Machine-learning estimates, not calculations

We ran ML-estimated r2SCAN+rVV10 on the tungsten carbide-type MoC(10$\bar{1}$1)–Ti(0001) interface (remark: this method has passed no lab check, and failed one on pairs that react) and found that its work of separation (WoS) is 4.94 J m⁻².
When Fm-3m RbF(100) on Pnma NaMgF3(101) is calculated with ML-estimated r2SCAN+rVV10, the work of interfacial separation is 1.12 J m⁻².
We ran ML-estimated r2SCAN+rVV10 on the TiO2-ended cubic perovskite-type BaTiO$_3$(001)–TiN(001) interface (remark: this method failed a lab check: a work of adhesion's change between two substrates) and found that its work of separation (WoS) is 1.8 J m⁻².
We ran ML-estimated r2SCAN+rVV10 on Nb$_3$Te(100) on top of orthorhombic BiVO$_4$(010) (remark: this method failed a lab check: work of separation) and found that its work of interfacial separation is 2.49 J m⁻².
We ran ML-estimated r2SCAN+rVV10 on Pnma PbCl2(001) on P42/mnm MgF2(100) and found that its work of interfacial separation is 0.31 J m⁻².
We ran ML-estimated r2SCAN+rVV10 on RbDyS$_2$(10$\bar{1}$4) on top of hexagonal CdS(10$\bar{1}$0) and found that its work of interfacial separation is 0.61 J m⁻².
When P63/mmc AuSn(0001) on Cmcm NiB(110) is calculated with ML-estimated r2SCAN+rVV10, the work of interfacial separation is 2.23 J m⁻².
When Pt(100) on top of ZnSnP$_2$(100) is calculated with ML-estimated r2SCAN+rVV10 (remark: this method failed a lab check: work of separation), the work of interfacial separation is 3.27 J m⁻².
We ran ML-estimated r2SCAN+rVV10 on MgNb$_2$O$_6$(010) on top of trigonal SiO$_2$(10$\bar{1}$1) and found that its work of interfacial separation is 2.41 J m⁻².
We ran ML-estimated r2SCAN+rVV10 on TaIr$_3$(100) on top of ThSe(100) and found that its work of interfacial separation is 3.26 J m⁻².
We ran ML-estimated r2SCAN+rVV10 on Pt$_2$Ge$_3$(001) on top of Sn(100) and found that its work of interfacial separation is 1.55 J m⁻².
We ran ML-estimated r2SCAN+rVV10 on Te$_3$SeO$_8$(001) on top of CaMg$_2$Sb$_2$(0001) and found that its work of interfacial separation is 0.56 J m⁻².
When NbIr$_3$(110) on top of Ir(100) is calculated with ML-estimated r2SCAN+rVV10, the work of interfacial separation is 6 J m⁻².
When Pmmn Cu3Ge(100) on Pm-3m LaZn(111) is calculated with ML-estimated r2SCAN+rVV10, the work of interfacial separation is 2.23 J m⁻².
When NiAl(110) on top of BaBr$_2$(001) is calculated with ML-estimated r2SCAN+rVV10 (remark: this method failed a lab check: work of separation), the work of interfacial separation is 0.39 J m⁻².
When FeNi$_3$(111) on top of VH$_2$(111) is calculated with ML-estimated r2SCAN+rVV10, the work of interfacial separation is 3.62 J m⁻².
When Fm-3m Au(100) on Fd-3m SrPd2(100) is calculated with ML-estimated r2SCAN+rVV10, the work of interfacial separation is 2.59 J m⁻².
When cubic ZrO$_2$(110) on top of Te(10$\bar{1}$0) is calculated with ML-estimated r2SCAN+rVV10, the work of interfacial separation is 0.52 J m⁻².
When P-3m1 Sc2C(01-11) on P-6m2 ZrTe(11-20) is calculated with ML-estimated r2SCAN+rVV10, the work of interfacial separation is 1.64 J m⁻².
We ran ML-estimated r2SCAN+rVV10 on CoPt(001) on top of Cr$_5$B$_3$(001) and found that its work of interfacial separation is 6.05 J m⁻².
When YGe(001) on top of Ir(110) is calculated with ML-estimated r2SCAN+rVV10, the work of interfacial separation is 3.97 J m⁻².
When Ru(0001) on top of LaZn$_5$(0001) is calculated with ML-estimated r2SCAN+rVV10, the work of interfacial separation is 4.11 J m⁻².
When I4/mmm TaNi2(112) on P6/mmm ThIr5(0001) is calculated with ML-estimated r2SCAN+rVV10, the work of interfacial separation is 6.22 J m⁻².
When NiAl(111) on top of Zn(0001) is calculated with ML-estimated r2SCAN+rVV10, the work of interfacial separation is 2.97 J m⁻².
We ran ML-estimated r2SCAN+rVV10 on Tl(0001) on Ni2B(101) (CuAl2 structure) (remark: this method has passed no lab check, and failed one on pairs that react) and found that its work of separation (WoS) is 2.11 J m⁻².
When Ga$_2$AsP(100) [zincblende (110)] on top of RbAu(110) is calculated with ML-estimated r2SCAN+rVV10, the work of interfacial separation is 0.79 J m⁻².
We ran ML-estimated r2SCAN+rVV10 on the MnP-type NiGe(210)–Rh(111) interface (remark: this method has passed no lab check, and failed one on pairs that react) and found that its work of separation (WoS) is 3.54 J m⁻².
When NdTe(100) on top of TaB(001) is calculated with ML-estimated r2SCAN+rVV10, the work of interfacial separation is 2.19 J m⁻².
We ran ML-estimated r2SCAN+rVV10 on ZrSiO$_4$(110) on top of KCl(100) and found that its work of interfacial separation is 0.39 J m⁻².
When PdSi(111) on top of WC(10$\bar{1}$0) is calculated with ML-estimated r2SCAN+rVV10, the work of interfacial separation is 3.1 J m⁻².
When Y$_2$Ge$_2$O$_7$(001) on top of Ba$_2$ZrS$_4$(001) is calculated with ML-estimated r2SCAN+rVV10, the work of interfacial separation is 0.88 J m⁻².
We ran ML-estimated r2SCAN+rVV10 on LaRu$_2$(111) on top of Pb(111) and found that its work of interfacial separation is 2.02 J m⁻².